Surrogate-model predictions:

- PbFCl-type LaSF, (1 0 1) slab: ML-DFT (r2SCAN) ionization potential 6.05 eV
- CsNaIn2Te4 (P4/mcc): ML-r2SCAN+rVV10 estimated band gap 1.24 eV
- Te2Se (P63mc), O on Se's site: ML-r2SCAN+rVV10 with HSE06 band edges (remark: further charges may be stable) transition level above valence band (+1/0) 0.21 eV
- InGa7As8 (F-43m), magnesium dopant on an indium site: ML-DD-RSH-CAM (remark: further charges may be stable) transition level above valence band (0/-1) 0.01 eV
- LiAlS2 (Cmce), temperature: 300: ML-DFT (r2SCAN) mean lattice thermal conductivity with one isotope of each element at 300 K by the Boltzmann equation in r2SCAN 8.7 W/(m K)
- Ca4Nb2In3As3 (C2/c): ML-DFT (r2SCAN) plasma frequency 2.18 eV
- cubic HgF2 (100)/rhombohedral GeTe (11-20): ML-r2SCAN+rVV10 (remark: this method failed a lab check) work of separation 1.66 J/m²
- Ni7Ir2Cu2 (P-1): ML-DFT (r2SCAN) bulk modulus 224 GPa
- La3InCrO7 (P1), at T = 300 K: ML-DFT (r2SCAN) isotopically pure lattice thermal conductivity 2.47 W/(m K)
- KCdAsO4 (P-1): ML-DFT (r2SCAN) electronic permittivity by r2SCAN 2.90
- Cu5O2(PO4)2 (P-1): ML-DFT (r2SCAN) estimated band gap 1.11 eV
- Y2NiIn3 (P4mm): ML-DFT (r2SCAN) estimated band gap 0.00 eV
- Hf3In on top of Al2O3: ML-DFT (r2SCAN) (remark: a learned potential made the glass) unrelaxed work of separation 2.17 J/m²
- VNiRuPt (Pmmm), (0 3 1) slab: ML-DFT (r2SCAN) adsorption energy of H by r2SCAN -0.81 eV
- Li2Bi2SeS3 (C2): ML-DFT (r2SCAN) mean electron mass 0.29 electron masses
- Ca2ZnB (R3m): ML-r2SCAN+rVV10 plasma frequency 4.16 eV